Learned estimates of DFT results for known or invented materials (not simulated directly):

## HfPd3 in contact with SiGe(110)
ML-r2SCAN results
areal energy density of the interface: 0.9 J/m2

## TiRh3 in contact with AlP(001)
ML-r2SCAN results
areal energy density of the interface: 0.2 J/m2

## V3B2 in contact with Si(100), with Te segregated at the interface
ML-r2SCAN results
areal energy density of the interface: 1.5 J/m2

## ScNi2Ga on InGaAs2(001)
ML-r2SCAN results
areal energy density of the interface: 0.1 J/m2

## HfRh3 in contact with β-Ga2O3(100)
ML-r2SCAN results
areal energy density of the interface: 0.1 J/m2

## Nb3Ga2 in contact with ZnS(001)
ML-r2SCAN results
areal energy density of the interface: 0.7 J/m2

## Ti2AlC in contact with β-Ga2O3(100)
ML-r2SCAN results
areal energy density of the interface: -3.4 J/m2

## Ca in contact with 6H-SiC(000-1)
ML-r2SCAN results
areal energy density of the interface: 1.1 J/m2

## Pd2B in contact with InGaAs2(110)
ML-r2SCAN results
areal energy density of the interface: 0.5 J/m2

## Ni3Ge on BAs(001)
ML-r2SCAN results
areal energy density of the interface: 1.1 J/m2

## TiPt8 on ZnS(110)
ML-r2SCAN results
areal energy density of the interface: 1.1 J/m2

## TiS in contact with InAlAs2(001)
ML-r2SCAN results
areal energy density of the interface: 0.8 J/m2

## Ru2Si in contact with β-Ga2O3(100)
ML-r2SCAN results
areal energy density of the interface: 1.7 J/m2

## Sc2Pt on AlGaN2(000-1)
ML-r2SCAN results
areal energy density of the interface: -0.6 J/m2

## WIr3 on BeTe(001)
ML-r2SCAN results
areal energy density of the interface: 1.7 J/m2

## ZrCu5 on InP(110)
ML-r2SCAN results
areal energy density of the interface: 0.4 J/m2

## HfCo2 in contact with AlGaN2(000-1)
ML-r2SCAN results
areal energy density of the interface: 0.4 J/m2

## Mn5Si3 in contact with 4H-SiC(0001)
ML-r2SCAN results
areal energy density of the interface: 3.4 J/m2

## RuSb in contact with GaN(000-1)
ML-r2SCAN results
areal energy density of the interface: 1.7 J/m2

## MoIr in contact with BeTe(001)
ML-r2SCAN results
areal energy density of the interface: 1.6 J/m2

## Ni2In in contact with AlGaAs2(110)
ML-r2SCAN results
areal energy density of the interface: 0.4 J/m2

## ScRh in contact with Ga2AsSb(001)
ML-r2SCAN results
areal energy density of the interface: 0.5 J/m2

## ScCo on 4H-SiC(000-1)
ML-r2SCAN results
areal energy density of the interface: 1.5 J/m2

## YGe in contact with AlSb(001)
ML-r2SCAN results
areal energy density of the interface: 0.2 J/m2